Formula  Symmetry  Case  Method  Result
ZnSiSe  Pbca  (100) surface  ML-RPBE  adsorption energy of S by RPBE 0.22 eV
V₆GaAs(100)  #200  -  ML-BEEF-vdW, on RPBE's structures  adsorption energy of H by BEEF-vdW -0.87 eV
Rh₇Ag₂(001)  #139  -  an ML model of the study of adsorption in HSE06 (starting from r2SCAN's structures)  adsorption energy of H by HSE06 0.02 eV
MgPd₂Y₃(001)  #63  -  ML-r2SCAN  adsorption energy of N by r2SCAN -2.43 eV
LaTi₂N₂(011̄5)  #166  -  ML-RPBE  adsorption energy of N by RPBE -2.13 eV
TaVPt2  P4/mmm  (112) surface  ML-r2SCAN  adsorption energy of O by r2SCAN -2.23 eV
Ba₂Pd₂Al(010)  #43  -  ML-RPBE  adsorption energy of C by RPBE 2.85 eV
Cs12Zn4Sn3Pt2Pb3  P63/mmc  (11-28) surface  ML-RPBE  adsorption energy of C by RPBE 3.73 eV
platinum diboride(111)  #225  -  ML-RPBE  adsorption energy of C by RPBE 3.18 eV
PdMgNi4  F-43m  (111) surface  ML-r2SCAN  adsorption energy of NH3 by r2SCAN -1.00 eV
CsRh3O6  P41  (101) surface  ML-RPBE  adsorption energy of O by RPBE 1.73 eV
Zr₃CS₃(001)  #11  -  ML-RPBE  adsorption energy of H by RPBE 0.42 eV
Ti₆InSi(0001)  #187  -  ML-RPBE  adsorption energy of O by RPBE -3.24 eV
Ba₂RhAgN(001)  #63  -  an ML model of the study of adsorption in HSE06 (starting from r2SCAN's structures)  adsorption energy of OH by HSE06 -1.42 eV
Sc₃Co₅(010)  #65  -  ML-RPBE  adsorption energy of H by RPBE -0.69 eV
FeBiO₃(0001)  #148  -  ML-r2SCAN  adsorption energy of NH3 by r2SCAN -0.55 eV